Machine-learned estimates follow: all values approximate what the named method would give, and none is a calculation or measurement. Some random noise has been added.

Checked the estimated HSE06 defect binding energy (pair and separate parts all uncharged, positive means bound) for the first-neighbour pair formed by an interstitial N atom and the P_O substitutional defect in HfSiO4 (I41/amd) and got about 3.87 eV.
For the defect formed when an empty Cd lattice site captures interstitial Ru in zinc-blende CdTe, the estimated HSE06 neutral complex binding energy is 3.0 eV.
The value we adopt for the estimated HSE06 pair binding energy of CeO2 (Fm-3m) containing Au at a site normally held by Ce and Zr at an interstitial site as nearest neighbours (remark: all defects neutral) is 5.3 eV.
For a system consisting of the 1NN complex of W occupying one Ge site with an extra W atom between lattice sites in quartz-type GeO2, the estimated HSE06 pair dissociation energy (energy needed to split the neutral pair into isolated neutral defects) is 2.5 eV.
According to estimated HSE06, the defect binding energy (pair and separate parts all uncharged, positive means bound) for interstitial H adjacent to C substituting for Mg in MgO equals 4.0 eV.
According to estimated HSE06, the pair binding energy for a vacancy left by a missing Se atom in the first coordination shell of a single C atom replacing Zn in ZnSe (remark: all defects neutral) equals 2.2 eV.
Evaluating the binding energy (neutral pair relative to its separate neutral parts, positive if bound) for bixbyite Y2O3 containing one Te atom in place of a host O atom and the S interstitial as nearest neighbours with estimated HSE06 gives 1.22 eV.
We consider a defect pair in ZnS with interstitial Pt next to Al at an interstitial site, for which the estimated HSE06 neutral complex binding energy is about 2.0 eV.
For the binding energy (separated minus paired, all defects neutral) for Mn occupying one Sn site next to Si occupying one O site in rutile SnO2, the estimated HSE06 value is 1.55 eV.
The estimated HSE06 functional places the binding energy (cost of moving the two defects far apart, all species neutral) for the nearest-neighbour pair of Pd at an interstitial site and one P atom in place of a host O atom in SnO at about 0.92 eV.
The entry for the first-neighbour pair formed by an extra S atom between lattice sites and one Ru atom in an interstitial position in bixbyite Y2O3 records the estimated HSE06 association energy (energy released on pairing, with all species neutral) as 4.39 eV.
At the estimated HSE06 level, the neutral binding energy (referenced to the two isolated neutral defects, positive if pairing is favoured) for F substituting for O in the first coordination shell of Zn at a site normally held by Ge in GeO2 (P3121) is 5.5 eV.
